Zn0.3125Cd0.6875Te/InSb on Zn0.375Cd0.625Te(001) was studied in ML-HSE06 with spin–orbit coupling (remark: this method failed a lab check), where its conduction band offset (InSb relative to Zn0.3125Cd0.6875Te) equals -0.49 eV.

La4Gd2Mn3Ni3O18 [R-3, no. 148] was studied in ML-r²SCAN+U, where its effective mass of a hole (m*_h) equals 1.04 m_0.

Within ML-r²SCANh, Ni2SrTeO6 [P3m1, no. 156] (remark: without LO-TO splitting) is found to have an ω_max(Γ) of 751 1/cm.

the MgAl2O4(100)/PrOBr(001) interface was studied in ML-r²SCAN+rVV10 with HSE06 band edges (remark: 4f levels left out), where its valence band offset (MgAl2O4 relative to PrOBr) equals -1.34 eV.

VTi2Pt2S4 [P3m1] was studied in ML-r²SCAN+U+rVV10 (remark: without LO-TO splitting), where its ω_max(Γ) equals 422 1/cm.

Ca2PuB2F14 [P21/c, no. 14] was studied in ML-HSE06 hybrid DFT, where its electronic dielectric constant equals 2.11.

Within ML-r²SCAN+rVV10, SrVTeO6 [P-31c, no. 163] is found to have a directionally averaged lattice thermal conductivity κ_l at 300 K for a monoisotopic composition (Peierls–Boltzmann equation, r2SCAN) of 4.4 W/m·K.

Within ML-r2SCAN meta-GGA, the AgZnGaTe3(010) surface [Cm, no. 8] is found to have a VBM depth below vacuum of 5.27 eV.